Fr$_{2}$SrOs$_{2}$O$_{7}$ in I4/mmm by ML-r²SCAN => m$_{h}$ (∥ ab) 1.8 m_e
YInSnO$_{6}$ in P$\bar{3}$1c by ML-r2SCAN+U => m$_{h}$ (∥ ab) 6 m_e
SrMgZnNiF$_{12}$ in P$\bar{3}$ by ML-r²SCAN => m$_{h}$ (∥ ab) 9 m_e
Zn3MnO4 in I-42m by ML-r²SCAN => m$_{h}$ (∥ ab) 2.5 m_e
RbKThCl$_{6}$ in P$\bar{3}$1c by ML-r2SCAN+rVV10 => m$_{h}$ (∥ ab) 25 m_e
CaGa$_{2}$P$_{2}$O$_{7}$ in R32 by ML-r²SCAN => m$_{h}$ (∥ ab) 5 m_e
AgScF$_{6}$ in R$\bar{3}$ by ML-r2SCAN+U => m$_{h}$ (∥ ab) 9 m_e
Mg$_{3}$CaN$_{2}$O$_{9}$ in P$\bar{3}$m1 by ML-r²SCAN => m$_{h}$ (∥ ab) 2.5 m_e
CsCrTe$_{2}$ in R3m by ML-r2SCAN+rVV10 => m$_{h}$ (∥ ab) 0.7 m_e
Rb$_{2}$ZrSb$_{2}$S$_{6}$ in P$\bar{3}$ by ML-r2SCAN+rVV10 => m$_{h}$ (∥ ab) 1.1 m_e
Mg$_{3}$SnI$_{8}$ in R$\bar{3}$m by ML-r2SCAN+rVV10 => m$_{h}$ (∥ ab) 1.1 m_e
PbGeIn2I6 in R3 by ML-r2SCAN+U+rVV10 => m$_{h}$ (∥ ab) 1.1 m_e
Na$_{3}$Bi$_{3}$ZrS$_{8}$ in R$\bar{3}$m by ML-r2SCAN+rVV10 => m$_{h}$ (∥ ab) 0.7 m_e
Zr$_{2}$Sn$_{2}$OsRuO$_{12}$ in R3 by ML-r2SCAN+U => m$_{h}$ (∥ ab) 6 m_e
LaVS$_{4}$ in I4$_{1}$/amd by ML-r2SCAN+U => m$_{h}$ (∥ ab) 1.5 m_e
ScTlO3 in R-3c by ML-r²SCAN => m$_{h}$ (∥ ab) 1.9 m_e